These calculated values have been blurred a little, so none is exact.

[approximate HSE06 with spin–orbit coupling] The barrier height for electrons going from InAs₀.₉₃₇₅Sb₀.₀₆₂₅ to Al₀.₂₅Ga₀.₇₅Sb for an InAsSb (6.25% Sb)/AlGaSb (25% Al) heterostructure grown on GaSb(001) is about 1.0 eV.
The entry for an Al₀.₂₅Ga₀.₇₅As₀.₄₃₇₅P₀.₅₆₂₅/GaAsP (81.25% P) heterostructure grown on Al₀.₈₁₂₅Ga₀.₁₈₇₅P(001) records the approximate HSE06 with spin–orbit coupling barrier height for electrons going from Al₀.₂₅Ga₀.₇₅As₀.₄₃₇₅P₀.₅₆₂₅ to GaAs₀.₁₈₇₅P₀.₈₁₂₅ as 0.28 eV.
For reference, the approximate HSE06 with spin–orbit coupling barrier height for electrons going from AlAs₀.₆₈₇₅Sb₀.₃₁₂₅ to AlAs for an AlAsSb (31.25% Sb)/AlAs heterostructure grown on AlAs₀.₆₈₇₅Sb₀.₃₁₂₅(001) is -0.21 eV.
Modelling a Zn₀.₃₇₅Cd₀.₁₈₇₅Mg₀.₄₃₇₅Se/Zn₀.₈₁₂₅Mg₀.₁₈₇₅Se₀.₈₁₂₅Te₀.₁₈₇₅ heterostructure grown on GaAs(001) with approximate HSE06 with spin–orbit coupling, one finds that the barrier height for electrons going from Zn₀.₃₇₅Cd₀.₁₈₇₅Mg₀.₄₃₇₅Se to Zn₀.₈₁₂₅Mg₀.₁₈₇₅Se₀.₈₁₂₅Te₀.₁₈₇₅ is 0.16 eV.
Approximate HSE06 with spin–orbit coupling | a SiGe (87.5% Ge)/Al₀.₆₂₅Ga₀.₃₇₅As₀.₈₇₅P₀.₁₂₅ heterostructure grown on Ge(110) (remark: this method failed a lab check: barrier for electrons) | barrier height for electrons going from Si₀.₁₂₅Ge₀.₈₇₅ to Al₀.₆₂₅Ga₀.₃₇₅As₀.₈₇₅P₀.₁₂₅ | about 0.2 eV
Property: barrier height for electrons going from GaAs₀.₀₆₂₅Sb₀.₉₃₇₅ to Al₀.₁₈₇₅Ga₀.₈₁₂₅Sb; system: a GaAsSb (93.75% Sb)/AlGaSb (18.75% Al) heterostructure grown on GaSb(001); approximate HSE06 with spin–orbit coupling value: about 0.05 eV.
The entry for InAs0.8125Sb0.1875/AlSb on GaSb(110) records the approximate HSE06 with spin–orbit coupling barrier height for electrons going from InAs₀.₈₁₂₅Sb₀.₁₈₇₅ to AlSb as 1.58 eV.
The approximate HSE06 with spin–orbit coupling barrier height for electrons going from GaAs₀.₄₃₇₅Sb₀.₅₆₂₅ to In₀.₆₈₇₅Al₀.₃₁₂₅As for a GaAsSb (56.25% Sb)/InAlAs (68.75% In) heterostructure grown on InP(001) is about -0.40 eV.
Approximate HSE06 with spin–orbit coupling barrier height for electrons going from Hg₀.₁₈₇₅Cd₀.₈₁₂₅Se₀.₈₇₅Te₀.₁₂₅ to Al₀.₈₁₂₅Ga₀.₁₈₇₅Sb for a Hg₀.₁₈₇₅Cd₀.₈₁₂₅Se₀.₈₇₅Te₀.₁₂₅/AlGaSb (81.25% Al) heterostructure grown on GaSb(110) (remark: this method failed a lab check: barrier for electrons): 1.51 eV.
This section concerns Hg0.1875Zn0.8125S0.8125Te0.1875/Ge on Ge(110) (remark: this method failed a lab check: barrier for electrons), whose barrier height for electrons going from Hg₀.₁₈₇₅Zn₀.₈₁₂₅S₀.₈₁₂₅Te₀.₁₈₇₅ to Ge in approximate HSE06 with spin–orbit coupling is 0.4 eV.
